Properties predicted by machine learning for materials that may not exist (not first-principles results):

[ML-r2SCAN] crystalline Au3Cu on amorphous HfO2 (remark: a learned potential made the glass): unrelaxed work of separation = 0.60 J/m²
[ML-r2SCAN] crystalline HfTaC2 deposited on a-HfO2, with 4.5 interfacial O atoms per nm² (remark: a learned potential made the glass): unrelaxed work of separation = 3.42 J/m²
[ML-r2SCAN] AuSi3 deposited on a-Al2O3 (remark: a learned potential made the glass): unrelaxed work of separation = 1.68 J/m²
[ML-r2SCAN] crystalline CrTa on amorphous SiO2 (remark: a learned potential made the glass): unrelaxed work of separation = 2.53 J/m²
[ML-r2SCAN] Ru3Re on amorphous HfSiO4 with 2 O/nm² between them (remark: a learned potential made the glass): unrelaxed work of separation = 1.17 J/m²
[ML-r2SCAN] Mn3Pt on amorphous HfSiO4 (remark: a learned potential made the glass): unrelaxed work of separation = 1.28 J/m²
[ML-r2SCAN] MoRu deposited on a-HfO2, with 7 interfacial O atoms per nm² (remark: a learned potential made the glass): unrelaxed work of separation = 2.63 J/m²
[ML-r2SCAN] CuRh deposited on a-HfO2 (remark: a learned potential made the glass): unrelaxed work of separation = 1.58 J/m²
[ML-r2SCAN] LaBi deposited on a-SiO2 (remark: a learned potential made the glass): unrelaxed work of separation = 1.25 J/m²
[ML-r2SCAN] crystalline Pt3Al deposited on a-ZrO2, with 7 interfacial O atoms per nm² (remark: a learned potential made the glass): unrelaxed work of separation = 3.35 J/m²
[ML-r2SCAN] Hf3Sc deposited on a-ZrO2, with 4.5 interfacial O atoms per nm² (remark: a learned potential made the glass): unrelaxed work of separation = 4.20 J/m²
[ML-r2SCAN] Ru3Co deposited on a-HfO2, with 2 interfacial O atoms per nm² (remark: a learned potential made the glass): unrelaxed work of separation = 2.06 J/m²
[ML-r2SCAN] crystalline Zr3Mg deposited on a-HfO2 (remark: a learned potential made the glass): unrelaxed work of separation = 3.45 J/m²
[ML-r2SCAN] crystalline RuAu deposited on a-ZrO2 (remark: a learned potential made the glass): unrelaxed work of separation = 1.13 J/m²
[ML-r2SCAN] crystalline TaAuC2 deposited on a-Al2O3 (remark: a learned potential made the glass): unrelaxed work of separation = 1.10 J/m²
[ML-r2SCAN] Tl3Ni deposited on a-SiO2 (remark: a learned potential made the glass): unrelaxed work of separation = 0.09 J/m²